BaO11V4 (space group P6322), point defect Va(Ba)^0, in the barium-rich limit
functional: ML-r²SCAN
change of net moment: 0.00 μB

Al2LaNi (space group Pmmm), point defect Vac(La)^0, in the lanthanum-rich limit
functional: ML-r²SCAN
change of net moment: 0.00 μB

RhIn3 (space group Cmce), neutral In vacancy, In-rich
functional: ML-r²SCAN
change of net moment: 0.00 μB

CuGeTe2 (space group I-42d), neutral Cu vacancy, Cu-rich
functional: ML-r²SCAN
change of net moment: 0.00 μB

MnAlGe (space group P4/nmm), neutral Ge vacancy, Ge-rich
functional: ML-r²SCAN
change of net moment: 0.12 μB

Ba2AlZnCoCu (space group Pmmn), neutral Zn vacancy, Zn-rich
functional: ML-r²SCAN
change of net moment: 0.01 μB

Ba4Cs2Cu4O9 (space group C2/c), point defect Vac(O)^0, in the oxygen-rich limit
functional: ML-r²SCAN
change of net moment: 0.00 μB

AlGdMgO15Ti5Tl2 (space group C2/c), point defect Vac(O)^0, in the oxygen-rich limit
functional: ML-r2SCAN+U
change of net moment: 0.01 μB

Ag2CdGeS3Se (space group P2/c), point defect Vac(S)^0, in the sulfur-rich limit
functional: ML-r²SCAN
change of net moment: 0.00 μB

Al2Mo (space group Cmcm), point defect Vac(Mo)^0, in the molybdenum-rich limit
functional: ML-r²SCAN
change of net moment: 0.00 μB

Fe2MnZn (space group I4mm), point defect Vac(Fe)^0, in the iron-rich limit
functional: ML-r²SCAN
change of net moment: -1.73 μB

BeSe (space group F-43m), point defect Vac(Be)^0, in the beryllium-rich limit
functional: ML-r²SCAN
change of net moment: 1.88 μB

C2Sc3 (space group Pnma), point defect Vac(C)^0, in the carbon-rich limit
functional: ML-r²SCAN
change of net moment: 0.04 μB

B3Hf2 (space group Cmcm), point defect Vac(Hf)^0, in the hafnium-rich limit
functional: ML-r²SCAN
change of net moment: 0.00 μB

Ge2O48Th7Ti14Zr (space group C2/c), point defect Vac(Th)^0, in the thorium-rich limit
functional: ML-r²SCAN
change of net moment: 0.51 μB

AgAlTi (space group P63/mmc), point defect Vac(Ag)^0, in the silver-rich limit
functional: ML-r²SCAN
change of net moment: 0.04 μB

N2ThZn (space group P3m1), point defect Vac(Th)^0, in the thorium-rich limit
functional: ML-r²SCAN
change of net moment: 0.36 μB

ThSi2-type GdSi2, point defect Vac(Gd)^0, in the gadolinium-rich limit
functional: ML-r²SCAN
change of net moment: 3.88 μB

MoO6TeZn (space group P21212), point defect Vac(Te)^0, in the tellurium-rich limit
functional: ML-r2SCAN+rVV10
change of net moment: 1.10 μB

BeK2S2 (space group Ibam), point defect Vac(K)^0, in the potassium-rich limit
functional: ML-r²SCAN
change of net moment: 0.92 μB

Ni7Zr (space group P-6m2), point defect Vac(Zr)^0, in the zirconium-rich limit
functional: ML-r²SCAN
change of net moment: 2.40 μB

AgPtSi3 (space group I4mm), point defect Vac(Si)^0, in the silicon-rich limit
functional: ML-r²SCAN
change of net moment: 0.00 μB

Al2Ba4O11Si2 (space group C2), point defect Vac(Si)^0, in the silicon-rich limit
functional: ML-r²SCAN
change of net moment: 0.02 μB

Pu(HGaO3)2 (space group P-3m1), neutral O vacancy, O-rich
functional: ML-r2SCAN+rVV10
change of net moment: 0.36 μB

S2V3 (space group Aem2), point defect Va(S)^0, in the sulfur-rich limit
functional: ML-r²SCAN
change of net moment: 0.03 μB

ordered Sn0.5Ge0.5Te0.25Se0.375S0.375 (space group P-1), point defect Vac(S)^0, in the sulfur-rich limit
functional: ML-r2SCAN+rVV10
change of net moment: 0.00 μB

ordered In0.25Al0.75P (space group Cm), point defect Vac(In)^0, in the indium-rich limit
functional: ML-r²SCAN
change of net moment: 2.84 μB

As2Fe2Sr (space group I4/mmm), point defect Vac(Sr)^0, in the strontium-rich limit
functional: ML-r²SCAN
change of net moment: 0.00 μB

AcMo6S8 (space group R-3), point defect Vac(S)^0, in the sulfur-rich limit
functional: ML-r²SCAN
change of net moment: 0.00 μB

Pd3Sn (space group Pm-3m), neutral Pd vacancy, Pd-rich
functional: ML-r²SCAN
change of net moment: 0.00 μB

Cu3Os (space group Pmmn), point defect Vac(Cu)^0, in the copper-rich limit
functional: ML-r²SCAN
change of net moment: 0.00 μB

Ag4Zr (space group I4/m), point defect Vac(Ag)^0, in the silver-rich limit
functional: ML-r²SCAN
change of net moment: 0.00 μB